Throughout this document, values are a machine-learned model's estimates of what the named functional would produce, not calculations or measurements. Some random noise has been added.

As for the (Pd_Ge + Hᵢ) complex in Ge, the pairing energy (positive if bound) for neutral pair from neutral constituents with ML-estimated HSE06 hybrid DFT comes out at 1.66 eV.
The interstitial binding energy (relative to the existing neutral cluster and a distant neutral interstitial, positive if bound) for the Te3V cluster in Ge with a single W interstitial attached, according to ML-estimated HSE06 hybrid DFT, is 1.96 eV.
Method: ML-estimated HSE06 hybrid DFT; property: binding energy (positive if they attract) (between neutral defects); structure: the Sn_Si–Auᵢ center in zinc blende Si₀.₅Ge₀.₅ (F-43m, No. 216, ordered alloy structure); value: 0.43 eV.
Using ML-estimated HSE06 hybrid DFT, we find that the incremental interstitial binding energy for diamond cubic elemental silicon containing interstitial Nb attached to the vacancy-centred Al3V cluster (remark: all defects neutral) is about 2.1 eV.
Checked the ML-estimated HSE06 hybrid DFT binding energy (positive if they attract) (between neutral defects) for Ga on Si's site next to interstitial N in diamond cubic Si (Fd-3m) and got 1.1 eV.
Turning to the Se_Si-Nb_i associate in zinc-blende SiGe (compositionally ordered alloy), the ML-estimated HSE06 hybrid DFT pairing energy (neutral defects, isolated defects minus complex) amounts to about 0.8 eV.
[ML-estimated HSE06 hybrid DFT] The binding energy of the complex for neutral pair from neutral constituents (positive if bound) for W on a lattice site paired with Cl on a lattice site (W_{Ge}–Cl_{Ge}) in germanium is 1.95 eV.
According to ML-estimated HSE06 hybrid DFT, the pair binding energy (isolated defects minus complex) for neutral pair from neutral constituents for a Cu–Ni defect pair (Cu(Si)–Ni(i)) in zinc-blende Si0.5Ge0.5 (atomically ordered alloy) equals 1.5 eV.
ML-estimated HSE06 hybrid DFT puts the pair binding energy for neutral defects (positive if bound) for the complex formed by palladium in an interstitial position and substitutional vanadium on the silicon site in zincblende Si$_{0.5}$Ge$_{0.5}$ (F$\bar{4}$3m, compositionally ordered alloy) at about 1.16 eV.
With ML-estimated HSE06 hybrid DFT, the binding energy (neutral pair from neutral constituents, positive means attraction) for Au on Si's site next to La on Si's site in diamond cubic Si (Fd-3m) is 1.7 eV.
For a defect pair of Al in an interstitial position and Ta in an interstitial position in diamond-cubic germanium, we find the ML-estimated HSE06 hybrid DFT binding energy (positive if they attract) (between neutral defects) to be about 1.67 eV.
For Be on Ge's site next to vanadium on Ge's site in diamond-cubic Ge (Fd-3m), the pair binding energy (neutral pair from neutral constituents, isolated defects minus complex) at the ML-estimated HSE06 hybrid DFT level of theory is 1.0 eV.
The pair binding energy for neutral defects (energy cost of separating the pair) that ML-estimated HSE06 hybrid DFT assigns to the C-Sc pair (C_Si–Scᵢ) in zinc-blende GeSi (alloy in an ordered configuration) is 0.6 eV.
The ML-estimated HSE06 hybrid DFT functional places the E_bind for neutral pair from neutral constituents (positive means attraction) for the Cu–Cr complex (Cuᵢ–Cr_{Ge}) in zinc blende Si₀.₅Ge₀.₅ (F4̄3m, atomically ordered alloy) at 2.6 eV.
According to ML-estimated HSE06 hybrid DFT, the binding energy (positive if they attract) (between neutral defects) for interstitial N next to interstitial Nb in diamond-cubic Ge (Fd-3m) equals about 2.69 eV.
The pair binding energy for neutral pair from neutral constituents (energy cost of separating the pair) for the platinum-sodium pair (Pt$_\text{Si}$–Na$_\text{i}$) in diamond cubic silicon (Fd-3m), according to ML-estimated HSE06 hybrid DFT, is about 1.45 eV.
At the ML-estimated HSE06 hybrid DFT level, the binding energy (positive if they attract) (between neutral defects) for the aluminum–lithium complex (Al<sub>i</sub>–Li<sub>Ge</sub>) in diamond-cubic Ge is 4.0 eV.
The E$_{b}$ (neutral defects, energy cost of separating the pair) that ML-estimated HSE06 hybrid DFT assigns to Sn on Ge's site next to interstitial Au in zinc-blende SiGe (F-43m, an ordered alloy) is 0.2 eV.
